Machine-learning estimates, not calculations

Within surrogate r2SCAN+rVV10, TiRu(100) on top of RbSmSe₂(0001) (remark: this method failed a lab check: work of separation) is found to have a work of separation of 0.56 J/m².
Within surrogate r2SCAN+rVV10, lead(111) deposited on WC-terminated ζ-Fe2N-type ditungsten carbide (110) (remark: this method has passed no lab check, and failed one on pairs that react) is found to have a work of separation of 1.93 J/m².
Within surrogate r2SCAN+rVV10, TiAlN₂(001) [rock salt (100)] on top of Co₂AlSi₂(01-11) is found to have a work of separation of 2.26 J/m².
Fm-3m LaS(100) on Pm-3m TiIr3(100) was studied in surrogate r2SCAN+rVV10, where its work of separation equals 2.78 J/m².
tantalum(100) on top of thorium diselenide (100) was studied in surrogate r2SCAN+rVV10 (remark: this method failed a lab check: work of separation), where its work of separation equals 1.98 J/m².
palladium(111) deposited on antifluorite-type lithium oxide (111) was studied in surrogate r2SCAN+rVV10 (remark: this method failed a lab check: a work of adhesion's change between two substrates), where its work of separation equals 0.81 J/m².
Co₂MnSi(110) on top of tricalcium tungstate (10-1) was studied in surrogate r2SCAN+rVV10 (remark: this method failed a lab check: work of separation), where its work of separation equals 1.52 J/m².
barium stannate (110) on top of magnesium orthogermanate (110) was studied in surrogate r2SCAN+rVV10, where its work of separation equals 3.29 J/m².
Within surrogate r2SCAN+rVV10, platinum tetrafluoride (010) on top of strontium manganite (111) is found to have a work of separation of 2.27 J/m².
copper(001) deposited on MnP-type palladium monosilicide (011) was studied in surrogate r2SCAN+rVV10 (remark: this method has passed no lab check, and failed one on pairs that react), where its work of separation equals 2.8 J/m².
aluminum(001) deposited on Sn-terminated orthorhombic perovskite-type calcium stannate (010) was studied in surrogate r2SCAN+rVV10 (remark: this method failed a lab check: a work of adhesion's change between two substrates), where its work of separation equals 2.48 J/m².
tantalum hemicarbide (10-10) on top of zinc-blende boron nitride (111)B was studied in surrogate r2SCAN+rVV10 (remark: this method failed a lab check: work of separation), where its work of separation equals 4.15 J/m².